C9H16N2O6 (Cc, #9) | ML-r²SCAN+rVV10 | effective hole mass 10.3 m_0
Be5Ta2O9(O2) (I-42m, #121) | ML-r2SCAN | effective hole mass 2.59 m_0
Ca2SnGeTe4 (P-3m1) | ML-r2SCAN | effective hole mass 0.49 m_0
SrCu23O24 (P-1, #2) | ML-r²SCAN+U | effective hole mass 3.7 m_0
MgZnTe2Pb4S10 (P2_1, #4) | ML-r2SCAN | effective hole mass 1.32 m_0
GaRhMoO6 (P4_2nm, #102) | ML-r2SCAN | effective hole mass 3.5 m_0
Fr4HCl3 (Fmm2, #42) | ML-r²SCAN+rVV10 | effective hole mass 6.1 m_0
BaGaAsO (P6_3mc, #186) | ML-r2SCAN | effective hole mass 0.57 m_0
LuNbSe4 (P2/c, #13) | ML-r2SCAN | effective hole mass 0.59 m_0
Cs3ZrCd3Pt2Cl18 (C2, #5) | ML-r²SCAN+U+rVV10 | effective hole mass 15.8 m_0
Rb3Y3Mn2CrP12O42 (Cm) | ML-r2SCAN | effective hole mass 13.2 m_0
La2AuGaTe5 (Cmc2_1, #36) | ML-r²SCAN+rVV10 | effective hole mass 0.58 m_0
SmSc3S6 (P2_1/m, #11) | ML-r2SCAN | effective hole mass 0.68 m_0
Al5Co5Te4P6Se2 (P-1) | ML-r2SCAN | effective hole mass 0.81 m_0
K2ZrO3 (Cmc21) | ML-r2SCAN | effective hole mass 6.0 m_0
AgAs2O6 (C2/c, #15) | ML-r2SCAN | effective hole mass 3.19 m_0
B5H11C7 (Imma, #74) | ML-r²SCAN+rVV10 | effective hole mass 4.2 m_0
RbBrF2 (C2/m, #12) | ML-r²SCAN+rVV10 | effective hole mass 4.1 m_0
La5AgSe8 (I-4, #82) | ML-r²SCAN+rVV10 | effective hole mass 1.05 m_0
Cs3ZnH5 (I4/mcm, #140) | ML-r2SCAN | effective hole mass 0.87 m_0
CsRbGeBr2F2 (P2_1/c, #14) | ML-r²SCAN+rVV10 | effective hole mass 3.20 m_0
Sr2(CN2)F2 (Cmce, #64) | ML-r²SCAN+rVV10 | effective hole mass 2.87 m_0
Li3GaAl2O6 (C2/m, #12) | ML-r2SCAN | effective hole mass 2.31 m_0
Hf3(CN2)F10 (C2/m, #12) | ML-r2SCAN | effective hole mass 7.1 m_0